# Approximate values from a learned model for possibly hypothetical materials (not first-principles results)

With ML-r2SCAN+rVV10, averaged at 300 K, we obtain for CaSi2O5 in P-1 an average effective mass of holes of 3.4 m_e.